Estimates, from a fitted model

# ML-estimated elastic constant C12 [gigapascals]; ML-estimated formation enthalpy [eV atom⁻¹]; ML-estimated Young modulus [gigapascals]
Fe0.83Ni3.17 (Fm-3m) = 150 -0.08 220
Cs0.5Ca0.5B6 = 32 -0.29 286
Ba5Cl3F7 = 31 -3.9 57
CeSn5Ir = 50 -0.53 104
Fe2.675Co0.25Ca0.081Mg0.069Al1.9Si3O12 = 110 -2.7 233
FeSb = 56 -0.08 144
RbCdSr3 (Pm-3m) = 9 -0.13 15.1
Pt0.9Pd0.1 = 230 0.01 176
MgSi2 = 52 -0.03 80
YBe7Re3 = 100 -0.27 255
Ag3Ga3Hg5Se7Te4 = 35 -0.33 43.8
GdSm3Hf3O12 = 110 -3.8 221
Al0.8Ni6.32Mn0.0704W0.8096 = 170 -0.20 247
VZnNi = 120 -0.18 174
Tm0.4Lu0.6 (P63/mmc) = 33 -0.12 71
Zn0.74Mn0.18Mg0.08Ga1.2Al0.8O4 = 150 -2.6 223
V0.93Cr0.07 = 130 -0.02 114
Cs6Rb2Al2GeF18 = 17 -3.3 34.8
Hf0.9Sc0.1 = 68 -0.07 129
HBrO3 = 13 -0.25 28.9
KCl0.52Br0.48 = 7.3 -2.2 21.4
GeZn3 (Pm-3m) = 47 0.01 61
Pd0.92Au0.08 = 150 -0.02 138
anti-bixbyite Cd3N2 = 90 0.26 106